Note: every value here is a machine-learned estimate of the named method's result; none was calculated or measured. Some random noise has been added.

The ML-DFT-HSE06 data give the binding energy (neutral pair from neutral constituents, energy cost of separating the pair) for Ga on Ge's site next to interstitial C in zinc-blende SiGe (F-43m, an ordered alloy) as 1.0 eV.
For the total binding energy of a dopant-vacancy complex of composition C3NV in diamond-cubic Ge (Fd-3m) (remark: all defects neutral), ML-DFT-HSE06 yields 2.96 eV.
Evaluating the stepwise interstitial binding energy for the N_i defect attached to a vacancy whose nearest neighbours include two Be in diamond cubic silicon (Fd-3m) (remark: all defects neutral) with ML-DFT-HSE06 gives 4.3 eV.
Property: interstitial-to-cluster binding energy; system: Si-I containing the Mo_i defect attached to a single MgV defect (remark: all defects neutral); ML-DFT-HSE06 value: 2.4 eV.
For the complex formed by substitutional Y on the Ge site and substitutional S on the Si site (Y$_\text{Ge}$–S$_\text{Si}$) in zinc-blende Si$_{0.5}$Ge$_{0.5}$ (chemically ordered alloy), ML-DFT-HSE06 gives the E$_{b}$ (energy released on pairing) for neutral pair from neutral constituents as about 2.9 eV.
Density functional theory with ML-DFT-HSE06 puts the pairing energy (energy cost of separating the pair) for neutral pair from neutral constituents for the Va<sub>Si</sub>-Zn<sub>Ge</sub> complex in zinc-blende SiGe (chemically ordered alloy) at about 1.59 eV.
For an extra Hf atom between lattice sites attached to the vacancy-centred S3V cluster in diamond-cubic Ge, ML-DFT-HSE06 gives the incremental binding energy (separate cluster and interstitial minus the combined complex, all neutral) as 2.64 eV.
The ML-DFT-HSE06 number for the E_bind (positive means attraction) for neutral defects of an interstitial iron atom complexed with germanium at a substitutional site in Si-I is 0.1 eV.
Here the pair binding energy for neutral defects (positive means attraction) for a pair made of substitutional Mn on the Ge site and substitutional Re on the Si site in zinc-blende Si0.5Ge0.5 (F-43m, No. 216, atomically ordered alloy) is given by ML-DFT-HSE06 as about 1.8 eV.
If ML-DFT-HSE06 is used for a Fe interstitial paired with a Na interstitial in α-Ge, the resulting pair binding energy (positive means attraction) for neutral defects is about 1.2 eV.
Note that the ML-DFT-HSE06 binding energy (positive if they attract) (between neutral defects) for In_Si-Br_Si in zincblende SiGe (ordered alloy) is 1.2 eV.
The binding energy of the complex (energy cost of separating the pair) for neutral defects that ML-DFT-HSE06 assigns to the Fe(i)–N(Ge) complex in zincblende Si0.5Ge0.5 (F-43m, cubic, ordered alloy) is about 2.22 eV.
Density functional theory with ML-DFT-HSE06 puts the total association energy (energy released when the vacancy and all dopants come together, all species neutral) for the Mg3TeV complex in Si at about 7.12 eV.
ML-DFT-HSE06 binding energy (neutral defects, positive if bound) for Cl on Ge's site next to Se on Ge's site in diamond-cubic Ge (Fd-3m): about 1.8 eV.
